Machine-learning estimates, not calculations

Crystal  Space group  System  Method  Result
silicon  -  Zn on Si's site next to interstitial Mn  ML-predicted HSE06  reaction energy gain for Zn_Si(-2) + Mn_i(+1) → Zn_Si–Mn_i(-1) 1.5 eV
zinc-blende GaAs  F-43m  complex of Cd on the Ga site and a Ga vacancy  ML-estimated HSE06  binding energy of the neutral pair 0.84 eV
wurtzite AlN  P63mc  Fe replacing an Al atom next to Ge in place of one Al atom  estimated HSE06  binding energy with the Fermi level at the valence band's top -0.42 eV
bulk 2H-MoS2  -  extra, interstitial nitrogen atom beside oxygen on the sulfur site  surrogate HSE06  binding energy with pair and constituents neutral 0.5 eV
zinc-blende GaP  F-43m  O at an interstitial site as a nearest neighbour of the Si_Ga substitutional defect  ML-estimated HSE06  neutral complex dissociation energy 0.32 eV
cubic BN  -  complex of the Cr interstitial and Ga on the N sublattice at nearest-neighbour separation  ML-estimated HSE06  binding energy of the complex formed via Ga_N(0) + Cr_i(+2) → Ga_N–Cr_i(+2) 1.99 eV
monoclinic HfO2  -  Y_Hf substitution beside In replacing a Hf atom  estimated HSE06  complex binding energy for total charge 0 1.06 eV
wurtzite ZnO  -  1NN complex of interstitial C with a single O vacancy  ML-predicted HSE06  binding energy associated with v_O(0) + C_i(+1) → v_O–C_i(+1) 1.17 eV
α-Al2O3  -  nearest-neighbor pair of an O_Al substitution and substitutional Ni on the Al sublattice  ML-predicted HSE06  fixed-charge binding energy (q = -4) 0.09 eV
bixbyite Sc2O3  -  B occupying one Sc site paired with substitutional Al on the Sc site at nearest-neighbour distance  estimated HSE06  binding energy associated with Al_Sc(0) + B_Sc(0) → Al_Sc–B_Sc(0) 0.4 eV
4H-SiC  P63mc  C_i defect with interstitial Fe as its nearest neighbour  estimated HSE06  binding energy (positive if they attract) (between neutral defects) 2.1 eV
rutile SnO2  -  Se at a site normally held by O adjacent to the Mo-on-Sn substitution  ML-HSE06  neutral-state association energy 0.31 eV